Estimates, from a fitted model

# ML-estimated static dielectric constant; ML-estimated energy gap [eV]; ML-estimated Debye temperature [K]; ML-estimated volume per atom [Å³]; ML-estimated hardness [GPa]
ErSnNbO6 (Pbcn), 19.5 3.91 460 12.3 7.9
Au<sub>3</sub>GaCa<sub>4</sub>O<sub>10</sub>, 11.7 2.40 330 13.4 5.7
KY(CO3)2 (C2/c), 7.4 6.17 390 13.0 3.31
BaSiSb<sub>2</sub> (No. 167), 17.3 0.77 180 33 3.18
LiSrP<sub>3</sub>Cl<sub>2</sub>O<sub>16</sub>, 6.3 7.57 370 13.7 2.16
AlKGe<sub>2</sub>O<sub>6</sub>, 7.5 5.45 500 13.0 8.6
ErTiSbO6, 19.1 3.33 490 12.2 8.0
YTi<sub>0.4</sub>Zr<sub>0.6</sub>TaO<sub>6</sub> (No. 60), 23.7 3.77 480 12.2 7.9
Ta<sub>2</sub>Er<sub>2</sub>Ba<sub>4</sub>H<sub>2</sub>O<sub>13</sub>, 23.3 4.32 360 14.3 6.8
MgO<sub>4</sub>Sr<sub>3</sub>, 13.3 5.39 460 15.2 6.1
Sr4NdAl3O10, 13.1 5.97 460 14.4 7.7
CsAlSiS4, 6.6 4.42 220 28 2.11
Rb4SrO3, 11.6 2.88 200 24 1.22
YSc<sub>0.99</sub>Fe<sub>0.01</sub>O<sub>3</sub>, 22.9 5.01 600 12.2 9.9
ScTaO4, 23.4 5.13 510 11.5 8.4
SrNiS2, 17.2 0.53 330 20 2.60